Surrogate-model predictions

Formula  Method  Remark  Work of separation [J/m²]
LaRh(010)/SnF₄(001)  ML-estimated r2SCAN+rVV10  this method failed a lab check: work of separation  4
TaGe₂(10-11)/Ta₂N(10-10)  ML-estimated r2SCAN+rVV10  -  3.3